Estimates, from a fitted model

# ML-estimated Debye temperature θ_D [K]; ML-estimated bulk modulus [GPa]; ML-estimated temperature of fusion [K]; ML-estimated mean atomic volume [Å³]; ML-estimated shear modulus μ [gigapascals]
intermetallic MgAlRu2 | 429, 172, 1807, 14.2, 89
LaCu0.088Na0.312Te2 (lanthanum copper sodium telluride) (No. 57) | 189, 44.7, 1461, 32, 20.1
intermetallic HoNb2Mo | 242, 132, 1853, 19.7, 39.3
FePPt | 303, 209, 1324, 13.2, 64
CoSb2Se6 | 191, 37.2, 842, 24, 18.4
SmLaPt | 163, 69, 1512, 27, 20.4
HgAs2S4 | 165, 20.9, 628, 23, 11.5
intermetallic Hf0.6Ti0.4Os2 | 316, 293, 2761, 15.8, 116
CdSnSb2 | 197, 47.9, 679, 34, 18.5
PdPrP (palladium praseodymium phosphide) | 282, 106, 1729, 20, 46.4
Pr6W6C (praseodymium tungsten carbide) | 191, 93, 1595, 23, 35.7
Al4PRh6 | 395, 205, 1907, 13.5, 90
Cs2Ga0.95In0.05As2 | 141, 18.1, 1000, 36, 8.7
H1.9Ni2Ge1.1 | 401, 133, 871, 8.6, 49.4
K4MgAlP3 (potassium magnesium aluminum phosphide) | 283, 27.1, 1176, 27, 14.0
HoNiGe | 314, 114, 1757, 17.4, 60
HoZnGe4 | 297, 77, 1007, 19.6, 45.1
B2 DyCd | 211, 61, 1448, 26, 28.0
intermetallic Fe0.35Ni0.65 | 449, 179, 1660, 11.3, 80
Sr2LaSb2 (strontium lanthanum antimonide) | 206, 43.9, 1836, 34, 24.8
Fe(GaSe)2 | 235, 43.1, 1211, 21, 24.7
Pd2Te (palladium telluride) | 195, 128, 1224, 17.8, 26.7
Sn5Se6 | 184, 34.6, 952, 27, 17.0
intermetallic Ta6Sn5 | 283, 146, 1893, 20, 73